These calculated values have been blurred a little, so none is exact.

Turning to the InGaSb (In fraction 0.0625)/AlGaSb (Al fraction 0.25) interface, strained to GaSb (001), the approximate HSE06+SOC hole barrier from the first layer into the second amounts to 0.15 eV.
For β-In0.25Ga1.75O3/β-Al1.25Ga0.75O3 on β-Ga2O3(010) (remark: this method failed a lab check: barrier for holes), the hole barrier from the first layer into the second expected from approximate dielectric-dependent hybrid+SOC is about 0.2 eV.
With exchange and correlation described by approximate HSE06+SOC, the hole barrier from the first layer into the second for the AlGaSb (Al fraction 0.875)/AlAsSb (Sb fraction 0.875) interface, strained to GaSb (001) is about 0.07 eV.
What does approximate HSE06+SOC give for the hole barrier from the first layer into the second of the InGaP (In fraction 0.6875)/In0.75Al0.25As0.25P0.75 interface, strained to GaAs (001)? -0.19 eV.
Using approximate HSE06+SOC, we find that the hole barrier from the first layer into the second for CdS0.125Te0.875/CdTe on CdTe(001) is 0.11 eV.
